These calculated values have been blurred a little, so none is exact

Within approximate HSE06, the Al_Ge–In_Ge complex in Ge is found to have a transition level above valence band (-1/-2) of 0.11 eV.

The C_O–W_Hf complex in m-HfO2 was studied in approximate HSE06 (remark: C_O–W_Hf(+5) has rearranged away from the named sites; the host may rearrange around C_O–W_Hf(+4); C_O–W_Hf can rearrange into a lower defect), where its transition level above valence band (+5/+4) equals 2.07 eV.

Within approximate HSE06, Ti on Al's site next to Y on Al's site in wurtzite AlN [P63mc] is found to have a transition level above valence band (0/-1) of 4.88 eV.

The V_Si–O_i complex in β-Si3N4 [P63/m, no. 176] was studied in approximate HSE06 (remark: v_Si–O_i(-1) can rearrange into a lower defect; v_Si–O_i(-2) can rearrange into a lower defect; v_Si–O_i can rearrange into a lower defect), where its transition level above valence band (-1/-2) equals 2.5 eV.

Within approximate HSE06, the O_i defect in baddeleyite (ZrO2) is found to have a transition level above valence band (0/-2) of 2.5 eV.

Within approximate HSE06, the F_O–Mo_In complex in c-In2O3 is found to have a transition level above valence band (+4/+3) of 1.08 eV.

Within approximate HSE06, the V_F–H_i complex in fluorite CaF2 (remark: the atom fills the vacancy; at or just beyond a band edge in HSE06) is found to have a transition level above valence band (0/-2) of 9.69 eV.

Within approximate HSE06, the H_i defect in diamond (C) is found to have a transition level above valence band (+1/0) of 1.26 eV.

Within approximate HSE06, the H_i–O_i complex in alpha-quartz SiO2 is found to have a transition level above valence band (+1/0) of 2.36 eV.

In on Si's site next to S on Si's site in diamond cubic Si [Fd-3m] was studied in approximate HSE06, where its transition level above valence band (+1/0) equals 0.57 eV.

Ge on Y's site next to Ge on Y's site in cubic Y2O3 [Ia-3] was studied in approximate HSE06, where its transition level above valence band (0/-2) equals 4.38 eV.

Within approximate HSE06, the V_Be–V_Be complex in wurtzite BeO [P63mc, no. 186] (remark: v_Be–v_Be(+1) can rearrange into a lower defect; the host may rearrange around v_Be–v_Be(+1); v_Be–v_Be can rearrange into a lower defect) is found to have a transition level above valence band (+1/0) of 1.05 eV.

Within approximate HSE06, the Si_Hf–H_i complex in Hf1 O4 Si1 [I41/amd, no. 141] is found to have a transition level above valence band (+2/+1) of 0.1 eV.

Within approximate HSE06, the C_N–N_O complex in N2 O1 Si2 [Cmc21, no. 36] is found to have a transition level above valence band (+2/+1) of 0.36 eV.

The O_As–H_i complex in Al1 As1 was studied in approximate HSE06 (remark: the host may rearrange around O_As–H_i(-2); at or just beyond a band edge in HSE06), where its transition level above valence band (0/-2) equals 2.6 eV.

Within approximate HSE06, Ga on Ge's site next to Si on Ge's site in rutile GeO2 [P42/mnm] is found to have a transition level above valence band (0/-1) of 0.39 eV.

Al on Si's site next to B on Si's site in 4H-SiC [P63mc] was studied in approximate HSE06, where its transition level above valence band (0/-1) equals 0.68 eV.

Within approximate HSE06, the Ga_As–Sn_Ga complex in As1 Ga1 (remark: Ga_As–Sn_Ga(+1) can rearrange into a lower defect; Ga_As–Sn_Ga(0) can rearrange into a lower defect) is found to have a transition level above valence band (+1/0) of -0.19 eV.

The H_i defect in cubic Sc2O3 was studied in approximate HSE06, where its transition level above valence band (+1/-1) equals 3.82 eV.